- Sn0.63Se0.37 glass: ML-r2SCAN+rVV10 (remark: a learned potential made the glass) E_form -0.14 eV per atom
- ZnBeSi2N4 (Pc), neutral N vacancy, N-rich: ML-r²SCAN energy of formation 5.49 eV